ML-r²SCAN with HSE06 band edges gives a S antisite on the Hg site in Hg3SeS2 (Cc, monoclinic) (in the growth that favours it most) (remark: further charges may be stable) a defect formation energy of the -1 charge state for E_F at the valence band edge of 2.48 eV.
ML-r²SCAN+rVV10 with HSE06 band edges predicts that Mg on Ga's site in Ga2GeTe (I-42d) (in the growth that favours it most) (remark: further charges may be stable) has a defect formation energy of the -1 charge state for E_F at the valence band edge of 1.70 eV.
ML-r²SCAN+rVV10 with HSE06 band edges predicts that an interstitial H atom in tungsten disulfide (R3m, rhombohedral) (in the growth that favours it most) (remark: further charges may be stable) has a defect formation energy of the -1 charge state for E_F at the valence band edge of 3.67 eV.
ML-r²SCAN with HSE06 band edges gives Se-site N in ruthenium molybdenum selenide (RuMo2Se4) (P-1, triclinic) (in the growth that favours it most) (remark: further charges may be stable) a defect formation energy of the -1 charge state for E_F at the valence band edge of 2.59 eV.
ML-r²SCAN with HSE06 band edges gives Al on Ge's site in FrIn3Co3Ge3 (I-42m) (in the growth that favours it most) (remark: further charges may be stable) a defect formation energy of the -1 charge state for E_F at the valence band edge of 1.09 eV.
ML-r²SCAN+rVV10 with HSE06 band edges predicts that Te-site vanadium in chalcopyrite silver gallium telluride (in the growth that favours it most) (remark: further charges may be stable) has a defect formation energy of the -1 charge state for E_F at the valence band edge of 2.58 eV.
ML-r²SCAN with HSE06 band edges predicts that interstitial H in Ag2ZnGeS4 (I-4) (in the growth that favours it most) (remark: further charges may be stable) has a defect formation energy of the -1 charge state for E_F at the valence band edge of 3.58 eV.
ML-r²SCAN+rVV10 with HSE06 band edges predicts that As-site C in cadmium diarsenide (I4122, tetragonal) (in the growth that favours it most) (remark: further charges may be stable) has a defect formation energy of the -1 charge state for E_F at the valence band edge of 3.71 eV.
ML-r²SCAN with HSE06 band edges gives La vacancy in La2CaPtO6 (R-3) (in the growth that favours it most) (remark: further charges may be stable) a defect formation energy of the -1 charge state for E_F at the valence band edge of 4.64 eV.
ML-r²SCAN with HSE06 band edges gives Sb on Ge's site in Mg2GeS4 (Pnma) (in the growth that favours it most) (remark: further charges may be stable) a defect formation energy of the -1 charge state for E_F at the valence band edge of 3.59 eV.
ML-r²SCAN with HSE06 band edges predicts that a missing Ru atom in Al2Si3Ge2Ru4 (P-4, tetragonal) (in the growth that favours it most) (remark: further charges may be stable) has a defect formation energy of the -1 charge state for E_F at the valence band edge of 2.27 eV.
ML-r²SCAN+rVV10 with HSE06 band edges predicts that Cr on S's site in ScCrS3 (R-3) (in the growth that favours it most) (remark: further charges may be stable) has a defect formation energy of the -1 charge state for E_F at the valence band edge of 4.43 eV.
ML-r²SCAN+rVV10 with HSE06 band edges gives N on O's site in Ba(OH)I (Pnma) (in the growth that favours it most) (remark: further charges may be stable) a defect formation energy of the -1 charge state for E_F at the valence band edge of 6.08 eV.
ML-r²SCAN+rVV10 with HSE06 band edges predicts that Se-site N in RbBSe3 (P21/c, monoclinic) (in the growth that favours it most) (remark: further charges may be stable) has a defect formation energy of the -1 charge state for E_F at the valence band edge of 3.93 eV.
ML-r²SCAN+rVV10 with HSE06 band edges predicts that La-site Ra in La-Cu-Bi compound La3Cu3Bi4 (I-43d, cubic) (in the growth that favours it most) (remark: further charges may be stable) has a defect formation energy of the -1 charge state for E_F at the valence band edge of 0.84 eV.
ML-r²SCAN with HSE06 band edges gives Si-site Ti in LSO (C2/c, monoclinic) (in the growth that favours it most) (remark: further charges may be stable) a defect formation energy of the -1 charge state for E_F at the valence band edge of 6.16 eV.